compound	functional	remark	work of separation [J/m²]
Pm-3m BaZrO3(100) on P-4m2 Si3Ge(110) [diamond structure (100)]	ML-r2SCAN+rVV10	this method failed a lab check	1.42
NiSi$_{2}$(110) on a CaO(100) substrate	ML-r2SCAN+rVV10	this method failed a lab check	0.69
Bi$_{2}$GeTe$_{4}$(0001) on a Cu$_{2}$ZnSnS$_{4}$(100) substrate	ML-r2SCAN+rVV10	this method failed a lab check	0.22
MgSc$_{2}$S$_{4}$(100) on a Sr$_{3}$SiO(100) substrate	ML-r2SCAN+rVV10	this method failed a lab check	1.50
P-3m1 MgI2(0001) on I222 Ag2BaSnSe4(010)	ML-r2SCAN+rVV10	this method failed a lab check	0.17
W$_{2}$B(101) on a GeSb$_{2}$Te$_{4}$(0001) substrate	ML-r2SCAN+rVV10	this method failed a lab check	2.16
PdAs$_{2}$(111) on a TaC(100) substrate, fit 2	ML-r2SCAN+rVV10	this method failed a lab check	1.89
F-43m TmNiSb(110) on Cmc21 Ag2GeS3(100)	ML-r2SCAN+rVV10	this method failed a lab check	1.43
hexagonal C(0001) on a HoAs(100) substrate	ML-r2SCAN+rVV10	this method failed a lab check	0.37
Ag(110) on a BaS(100) substrate	ML-r2SCAN+rVV10	this method failed a lab check	0.81
I4/mcm TiSb2(112) on Fm-3m Li3Sb(110), fit 4	ML-r2SCAN+rVV10	this method failed a lab check	1.01
ZrW$_{2}$(110) on a ZrB$_{2}$(0001) substrate	ML-r2SCAN+rVV10	this method failed a lab check	6.46